Estimated by a model fitted to DFT

[estimated HSE] alpha-quartz SiO2 (P3221), vacancy of O next to interstitial Li: binding energy (positive if they attract) (v_O(+2) + Li_i(+1) → v_O–Li_i(+3)) = -1.63 eV
[surrogate HSE] ZnO, magnesium-indium pair (MgZn–InZn): binding energy (positive if they attract) (In_Zn(+1) + Mg_Zn(0) → In_Zn–Mg_Zn(+1)) = -0.01 eV
[estimated HSE] monoclinic HfO2 (P21/c, monoclinic), sodium-aluminum pair (Na(i)–Al(Hf)): binding energy (positive if they attract) (Fermi level at the conduction band's bottom) = 0.71 eV
[estimated HSE] GaAs, nickel-gallium pair (Ni(i)–Ga(As)): binding energy (positive if they attract) (Ga_As(0) + Ni_i(+1) → Ga_As–Ni_i(+1)) = 0.94 eV
[ML-predicted HSE] GaN, yttrium-germanium pair (YGa–GeGa): binding energy (positive if they attract) (Fermi level at mid-gap) = 0.06 eV
[ML-HSE] CuAu-I ordered In0.5Ga0.5As, titanium-iron pair (TiGa–FeGa), compositionally ordered alloy: binding energy (positive if they attract) (Fermi level at the valence band's top) = 0.08 eV
[ML-HSE] diamond-cubic Ge (Fd-3m), Bi on Ge's site next to interstitial Cu: binding energy (positive if they attract) (between neutral defects) = -0.04 eV
[estimated HSE] InP, beryllium-boron pair (BeIn–BIn): binding energy (positive if they attract) (Fermi level at mid-gap) = -0.16 eV